# Properties predicted by machine learning for possibly hypothetical materials (not simulated directly)

When CsTaPS6 [P21/c] is calculated with ML-r2SCAN+rVV10, the hole effective mass mh* is 6 mₑ.

We ran an ML model of the study of adsorption in HSE06+D4 (starting from r2SCAN's structures) on ordered Zn2Ga0.5Al2.5 (010) [C2/m, No. 12] and found that its ΔE_ads of H (HSE06-D4) is 0.0 eV.